Formula	Space group	System	Theory	Result
GaTaPt2(1 1 0)	#225	-	ML-RPBE	adsorption energy of atomic nitrogen at the GGA-RPBE level -1.28 eV
IrPdTe4(0 0 1)	#10	-	an ML model of the study of adsorption in HSE06 (starting from r²SCAN's structures)	E_ads(O) from HSE06 1.96 eV
ZrFeB3	Cmcm	(010) surface	ML-RPBE	adsorption energy of atomic oxygen at the GGA-RPBE level -0.42 eV
CrC(0001)	#166	-	ML-r2SCAN	NH3 adsorption energy (r2SCAN) -1.32 eV
AgCd3(0001)	#194	-	ML-RPBE	adsorption energy of atomic chlorine at the GGA-RPBE level -0.52 eV
Ta2V2AuC3	P63/mmc	(11-22) surface	ML-BEEF-vdW, on RPBE's structures	BEEF-vdW adsorption energy of CO -1.68 eV
ReYP3(1 0 0)	#62	-	an ML model of the study of adsorption in HSE06+D4 (starting from r²SCAN's structures)	HSE06+D4 adsorption energy of hydrogen -0.72 eV
ZnAg2(1 1 -1)	#12	-	ML-RPBE	adsorption energy of atomic hydrogen at the GGA-RPBE level 0.35 eV